Machine-learning estimates, not calculations

ML-predicted r2SCAN+rVV10 predicts that Cmcm AgCuS(010) on R-3m TlBiS2(01-12) has an interface separation energy of 0.65 J m⁻².

ML-predicted r2SCAN+rVV10 predicts that cubic Rh(110) grown on cubic ErMg(111) has an interface separation energy of 4.7 J m⁻².

ML-predicted r2SCAN+rVV10 gives hexagonal Ti2GaN(0001) grown on trigonal Ti2O(10-10) an interface separation energy of 4.49 J m⁻².

ML-predicted r2SCAN+rVV10 predicts that hexagonal TaB2(10-11) grown on orthorhombic Te2SO7(110) (remark: this method failed a lab check: work of separation) has an interface separation energy of 1.29 J m⁻².

ML-predicted r2SCAN+rVV10 predicts that tetragonal Nb5Ge3(110) grown on rhombohedral RbIO3(11-20) (remark: this method failed a lab check: work of separation) has an interface separation energy of 3.27 J m⁻².

ML-predicted r2SCAN+rVV10 predicts that cubic Au(100) grown on cubic LaMg(100) has an interface separation energy of 3.13 J m⁻².

ML-predicted r2SCAN+rVV10 predicts that cubic YB12(111) grown on tetragonal RuO2(101) has an interface separation energy of 4.15 J m⁻².

ML-predicted r2SCAN+rVV10 gives cubic LaH2(110) grown on tetragonal Y2BiO2(101) an interface separation energy of 1.42 J m⁻².

ML-predicted r2SCAN+rVV10 predicts that tetragonal CaHBr(001) grown on trigonal BaSb2O6(10-12) has an interface separation energy of 0.46 J m⁻².

ML-predicted r2SCAN+rVV10 gives an Ag(001)/C40-structured VSi2(11−21) stack (remark: this method has passed no lab check, and failed one on pairs that react) a work of interfacial separation per unit area of 2.09 J m⁻².

ML-predicted r2SCAN+rVV10 gives tetragonal TaO2(100) grown on cubic Pt(111) an interface separation energy of 2.37 J m⁻².

ML-predicted r2SCAN+rVV10 gives P4/mbm V3B2(110) on Fddd Ag2SeO4(001) (remark: this method failed a lab check: work of separation) an interface separation energy of 5.33 J m⁻².

ML-predicted r2SCAN+rVV10 gives orthorhombic V2C(110) grown on tetragonal WSi2(001) an interface separation energy of 4.81 J m⁻².

ML-predicted r2SCAN+rVV10 predicts that orthorhombic Ru5Si3(100) grown on tetragonal PaAs2(001) has an interface separation energy of 3.19 J m⁻².

ML-predicted r2SCAN+rVV10 gives P63/mmc Cd(10-10) on Fddd RuAl2(111) (remark: this method failed a lab check: work of separation) an interface separation energy of 1.93 J m⁻².

ML-predicted r2SCAN+rVV10 gives an Al(111)/ZrO2(001) (tetragonal zirconia type) stack (remark: this method failed a lab check: a work of adhesion's change between two substrates) a work of interfacial separation per unit area of 1.27 J m⁻².

ML-predicted r2SCAN+rVV10 gives hexagonal Pd2Si(10-10) grown on orthorhombic InOF(011) (remark: this method failed a lab check: work of separation) an interface separation energy of 1.42 J m⁻².

ML-predicted r2SCAN+rVV10 predicts that trigonal Ag2F(10-10) grown on cubic Co2MnGa(110) has an interface separation energy of 2.1 J m⁻².

ML-predicted r2SCAN+rVV10 predicts that cubic TiRu(111) grown on tetragonal TiAl(101) has an interface separation energy of 4.29 J m⁻².

ML-predicted r2SCAN+rVV10 predicts that P63/mmc Zr(10-10) on Fm-3m RbF(100) (remark: this method failed a lab check: work of separation) has an interface separation energy of 0.95 J m⁻².

ML-predicted r2SCAN+rVV10 gives orthorhombic SrRuO3(010) grown on orthorhombic Ru2Si(001) an interface separation energy of 2.8 J m⁻².

ML-predicted r2SCAN+rVV10 predicts that a Cr(110)/Fe2P-structured Pd2Si(0001) stack (remark: this method has passed no lab check, and failed one on pairs that react) has a work of interfacial separation per unit area of 3.33 J m⁻².

ML-predicted r2SCAN+rVV10 predicts that P42/nmc HfO2(100) on R-3m RbSmO2(10-14) has an interface separation energy of 1.66 J m⁻².

ML-predicted r2SCAN+rVV10 gives hexagonal Ti2InN(0001) grown on cubic Rb2Te(111) (remark: this method failed a lab check: work of separation) an interface separation energy of 0.99 J m⁻².

ML-predicted r2SCAN+rVV10 predicts that cubic ScAl3(111) grown on orthorhombic SiS2(100) (remark: this method failed a lab check: work of separation) has an interface separation energy of 0.34 J m⁻².

ML-predicted r2SCAN+rVV10 gives hexagonal Hf5Si3(10-10) grown on tetragonal Mo2B(211) an interface separation energy of 4.52 J m⁻².

ML-predicted r2SCAN+rVV10 gives Pm-3m HoHg(111) on P-3m1 Tm2O2S(0001) (remark: this method failed a lab check: work of separation) an interface separation energy of 1.97 J m⁻².

ML-predicted r2SCAN+rVV10 predicts that cubic Nb3Ge(110) grown on hexagonal PdTe(10-10) has an interface separation energy of 3.36 J m⁻².

ML-predicted r2SCAN+rVV10 predicts that tetragonal Cu2S(100) grown on orthorhombic LaFeO3(100) has an interface separation energy of 0.69 J m⁻².

ML-predicted r2SCAN+rVV10 gives cubic PdSb2(110) grown on trigonal Tm2O2S(0001) (remark: this method failed a lab check: work of separation) an interface separation energy of 0.83 J m⁻².

ML-predicted r2SCAN+rVV10 predicts that orthorhombic NbB(010) grown on orthorhombic Si2CN4(100) (remark: this method failed a lab check: work of separation) has an interface separation energy of 2.55 J m⁻².

ML-predicted r2SCAN+rVV10 gives rhombohedral Sb(01-15) grown on tetragonal Ti5Te4(110) an interface separation energy of 0.47 J m⁻².